A fitted model's guesses (not simulated directly):

We ran ML-r²SCANh on Te<sub>3</sub>SO<sub>12</sub> (space group P-1, #2) (remark: without LO-TO splitting) and found that its top zone-centre optical mode is 1095 cm-1. When BiY<sub>3</sub>Sc<sub>4</sub>O<sub>12</sub> (space group Pm, #6) is calculated with ML-r2SCAN (remark: without LO-TO splitting), the top zone-centre optical mode is 657 cm-1. We ran ML-r2SCAN on ErSnF<sub>7</sub> (space group P2<sub>1</sub>, #4) (remark: without LO-TO splitting) and found that its top zone-centre optical mode is 649 cm-1. We ran ML-r2SCAN on SrLaFeMoO<sub>6</sub> (space group Cc, #9) (remark: without LO-TO splitting) and found that its top zone-centre optical mode is 734 cm-1. We ran ML-r²SCANh on BaMgIn<sub>4</sub>O<sub>8</sub> (space group P-1, #2) (remark: without LO-TO splitting) and found that its top zone-centre optical mode is 655 cm-1. When Co<sub>3</sub>Al<sub>2</sub>Sn<sub>3</sub>O<sub>12</sub> (space group Ia-3d, #230) is calculated with ML-r²SCAN+U (remark: without LO-TO splitting), the top zone-centre optical mode is 805 cm-1. We ran ML-r2SCAN on Zr3Sc2NiSn6O23 (space group C2/c) (remark: without LO-TO splitting) and found that its top zone-centre optical mode is 757 cm-1. We ran ML-r²SCAN+U on Sc<sub>2</sub>VFeO<sub>4</sub> (space group P4/nbm, #125) (remark: without LO-TO splitting) and found that its top zone-centre optical mode is 598 cm-1. When BaMnO<sub>3</sub> (space group R-3, #148) is calculated with ML-r²SCAN+U (remark: without LO-TO splitting), the top zone-centre optical mode is 675 cm-1. We ran ML-r2SCAN on Hf6Zr6BN7 (space group R-3m) (remark: without LO-TO splitting) and found that its top zone-centre optical mode is 611 cm-1. We ran ML-r2SCAN on InV<sub>2</sub>O<sub>5</sub> (space group Cmcm, #63) (remark: without LO-TO splitting) and found that its top zone-centre optical mode is 750 cm-1. We ran ML-r²SCAN+rVV10 on K<sub>5</sub>AgBi<sub>2</sub> (space group R-3m, #166) (remark: without LO-TO splitting) and found that its top zone-centre optical mode is 180 cm-1. We ran ML-r²SCAN+rVV10 on K2Sc2NpS6 (space group C2/m) (remark: without LO-TO splitting) and found that its top zone-centre optical mode is 329 cm-1. When Nd2Ge3O9 (space group P-1) is calculated with ML-r²SCAN+D4 (remark: without LO-TO splitting), the top zone-centre optical mode is 848 cm-1. We ran ML-r2SCAN on MgSc2O4 (space group Cmcm) (remark: without LO-TO splitting) and found that its top zone-centre optical mode is 689 cm-1. When Sc3Co4Bi (space group P4/mmm) is calculated with ML-r2SCAN (remark: without LO-TO splitting), the top zone-centre optical mode is 275 cm-1. We ran ML-r²SCANh on Ra3V2O8 (space group R-3m) (remark: without LO-TO splitting) and found that its top zone-centre optical mode is 890 cm-1. When InCrF<sub>6</sub> (space group C2, #5) is calculated with ML-r²SCAN+U+rVV10 (remark: without LO-TO splitting), the top zone-centre optical mode is 634 cm-1. We ran ML-r2SCAN on Rb<sub>2</sub>NaScAlF<sub>9</sub> (space group P321, #150) (remark: without LO-TO splitting) and found that its top zone-centre optical mode is 635 cm-1. When TlAg<sub>2</sub>CoF<sub>8</sub> (space group P2/m, #10) is calculated with ML-r²SCAN+U (remark: without LO-TO splitting), the top zone-centre optical mode is 524 cm-1. When La<sub>2</sub>GaAlO<sub>6</sub> (space group P2<sub>1</sub>/c, #14) is calculated with ML-r2SCAN (remark: without LO-TO splitting), the top zone-centre optical mode is 730 cm-1. When Na2W2O7 (space group P-1) is calculated with ML-r2SCAN (remark: without LO-TO splitting), the top zone-centre optical mode is 975 cm-1. When Ba<sub>2</sub>Pt<sub>3</sub>O<sub>8</sub> (space group C2/m, #12) is calculated with ML-r²SCAN+U (remark: without LO-TO splitting), the top zone-centre optical mode is 620 cm-1. When MnPRhS4 (space group F-43m) is calculated with ML-r2SCAN (remark: without LO-TO splitting), the top zone-centre optical mode is 460 cm-1. When Ag<sub>2</sub>Al<sub>2</sub>PoSe<sub>3</sub> (space group P1, #1) is calculated with ML-r²SCAN+rVV10 (remark: without LO-TO splitting), the top zone-centre optical mode is 366 cm-1. When ZnGeSO<sub>6</sub> (space group P-31c, #163) is calculated with ML-r2SCAN (remark: without LO-TO splitting), the top zone-centre optical mode is 913 cm-1. We ran ML-r2SCAN on MgGa3Te8Pt6 (space group C2/m) (remark: without LO-TO splitting) and found that its top zone-centre optical mode is 232 cm-1. When RbPt<sub>2</sub>S<sub>3</sub> (space group R-3m, #166) is calculated with ML-r2SCAN (remark: without LO-TO splitting), the top zone-centre optical mode is 359 cm-1. We ran ML-r²SCAN+U on CaFe2NiC2O8 (space group P-1) (remark: without LO-TO splitting) and found that its top zone-centre optical mode is 1413 cm-1. When BaYNiO<sub>4</sub> (space group Pca2<sub>1</sub>, #29) is calculated with ML-HSE06 (remark: without LO-TO splitting), the top zone-centre optical mode is 635 cm-1. When Sr<sub>2</sub>HfWO<sub>6</sub> (space group P-4b2, #117) is calculated with ML-r²SCAN+U (remark: without LO-TO splitting), the top zone-centre optical mode is 817 cm-1. We ran ML-r2SCAN on C<sub>16</sub>H<sub>21</sub>NO<sub>2</sub> (space group P2<sub>1</sub>, #4) (remark: without LO-TO splitting) and found that its top zone-centre optical mode is 3193 cm-1.